A fitted model's guesses for known or invented materials (not calculations)

Pd₃NiNb [C2/m] was studied in ML-r2SCAN, where its free-carrier plasma frequency equals 2.92 eV.
Within ML-r2SCAN, Al₄Pd₅Sc [P4/mmm] is found to have a free-carrier plasma frequency of 6.43 eV.
Cr₃W₂Si [P6₃/mmc] was studied in ML-r2SCAN, where its free-carrier plasma frequency equals 3.34 eV.
Al₃Cd₂C₁₀ [P6/mmm] was studied in ML-r2SCAN, where its free-carrier plasma frequency equals 4.75 eV.
Th₃Sc₂N₄ [P3̄m1] was studied in an ML model of the bands' velocities (r2SCAN, with PBEsol's spin-orbit correction), where its ħω_p (r²SCAN) equals 3.32 eV.
Yb2Cd2ZnSn3 [Pmmm] was studied in ML-r2SCAN, where its free-carrier plasma frequency equals 4.10 eV.
AuIr₆Ti₂ZrLa₂ [C2] was studied in ML-r2SCAN, where its free-carrier plasma frequency equals 2.78 eV.
K2Ni2US4 [I4mm] was studied in ML-r2SCAN, where its free-carrier plasma frequency equals 1.12 eV.
TiSc₃B₄ [Amm2] was studied in ML-r2SCAN, where its free-carrier plasma frequency equals 3.43 eV.
ScMg2Zn [I4/mmm] was studied in ML-r2SCAN, where its free-carrier plasma frequency equals 4.48 eV.
Within ML-r2SCAN+rVV10, Nb₂ZrS₆ [P6₃/mcm] is found to have a free-carrier plasma frequency of 2.00 eV.
Within ML-r2SCAN, La2SiB3Ru6 [P4/mmm] is found to have a free-carrier plasma frequency of 4.02 eV.
Hf3Al4Mo9N8 [Pm-3m] was studied in ML-r2SCAN, where its free-carrier plasma frequency equals 3.40 eV.
Within ML-r2SCAN+rVV10, ScS2 [P63mc] is found to have a free-carrier plasma frequency of 3.56 eV.
Within ML-r2SCAN, Au₃VGdLa [P6₃/mmc] is found to have a free-carrier plasma frequency of 2.70 eV.
Within ML-r2SCAN, Y2Fe5C4 [Fmmm] is found to have a free-carrier plasma frequency of 2.63 eV.